# Output of a DFT surrogate for known or invented materials (not calculations)

[ML-r²SCAN+rVV10] Zr(10-10) contact to ML WSi2N4: unrelaxed work of adhesion = 0.65 J/m2